Output of a DFT surrogate for possibly hypothetical materials (not calculations):

With ML-r2SCAN+rVV10, we obtain for Y4BiTe2S (P2/m) a formation enthalpy with spin-orbit coupling of -1.62 eV/atom.

With ML-DFT-r2SCAN, we obtain for orthorhombic Sm₂ZnSi₂Au (Imm2, #44) a product of resistivity and mean free path of 19.4 ×10⁻¹⁶ Ω m².

With ML-r2SCAN+rVV10, we obtain for monoclinic K₂ScPuS₄ (P2/m, #10) a θD of 308 K.

Calculations on trigonal CsNi₂Se₃ (P3̄m1, #164) with ML-r2SCAN+rVV10 yield a hole effective mass mh* in the (001) plane of 2.36 mₑ.

Calculations on Ti9Fe6As2N4 (P213) with ML-DFT-r2SCAN yield an unsigned degree of spin polarisation at EF of 21.0 %.

With ML-DFT-HSE06, we obtain for Ba2Zn(BO3)2 (C2/m) a refractive index (RI) of 1.80.

With ML-DFT-r2SCAN, we obtain for monoclinic Sr₃La₂Gd₂Zn₃N₈ (C2/c, #15) a r2SCAN Eg w/o SOC of 1.11 eV.

With ML-DFT-r2SCAN, we obtain for rhombohedral Sc₂Co₃Ge (R3̄c, #167) a √⟨v_F²⟩ of 3.08 ×10⁵ m/s.

With ML-r2SCAN+rVV10, we obtain for Cs6Zn6Bi2Te4O3 (P63/mmc) (at 300 K) a lattice thermal conductivity κL of 0.91 W/(m K).

Calculations on orthorhombic Cr₂Ga₃Sn₆Mo₄Au₂₁ (Pmmn, #59) with ML-DFT-r2SCAN yield an ε2 at 1 eV excluding the intraband (Drude) term of 44.7.

With ML-r2SCAN+rVV10 shifted to the HSE06 gap, we obtain for monoclinic Cs₂TlLaBr₆ (P2₁/c, #14) a predicted blueshift of the absorption onset from the bandgap of 0.134 eV.

With ML-DFT-r2SCAN, we obtain for hexagonal VPdGe (P6₃/mmc, #194) a bare Drude plasma energy of 2.68 eV.

Calculations on Ni6Au2C (P4/mmm) with ML-DFT-r2SCAN yield a spin polarization of the current of 18 %.

With ML-r2SCAN+rVV10, we obtain for C14H6Br2Po4 (P21/c) an electron effective mass for density of states calculations of 2.52 mₑ.

With ML-r2SCAN+rVV10, we obtain for tetragonal Zn₅In₁₀Sn₃C₂N₂₀ (P4̄, #81) a hole effective mass mh* in the (001) plane of 1.41 mₑ.

Calculations on cubic MgAg₆Ga (Fm3̄m, #225) with ML-DFT-r2SCAN yield a C11 of 110 GPa.

With ML-r2SCAN+rVV10, we obtain for monoclinic Al₁₀H₁₁N₃O₂S (Cc, #9) an energy separation between the two lowest conduction bands of 0.11 eV.

With ML-r2SCAN with HSE06's shift, we obtain for melt-quenched amorphous GeO$_2$-TiO$_2$-SiO$_2$ (molar ratio 82:14:4) (remark: a learned potential made the glass; this method failed a lab check) a refractive index at 633 nm of 1.682.

Calculations on orthorhombic K₃TaO₄ (Pmn2₁, #31) with ML-DFT-r2SCAN yield a cohesive energy with SOC of 5.10 eV/atom.

Calculations on orthorhombic SrY₂Ga₄ (Immm, #71) with ML-DFT-r2SCAN yield an ε1 at 633 nm of 0.0.

With ML-DFT-r2SCAN, we obtain for LaV2Ni (P4mm) a bandwidth of the spin-wave dispersion of 283 meV.

Calculations on trigonal Ti₂HfN₃ (P3̄m1, #164) with ML-DFT-r2SCAN yield a universal anisotropy index A^U of 0.185.

With ML-DFT-r2SCAN, we obtain for orthorhombic GdV₂Al₂₀ (Pmmm, #47) a C11 of 189 GPa.

With ML-DFT-r2SCAN, we obtain for tetragonal BaSc₄Sb₂O₁₂ (I4/m, #87) (at 300 K) a lattice thermal conductivity at a grain size of 100 nm of 3.00 W/(m K).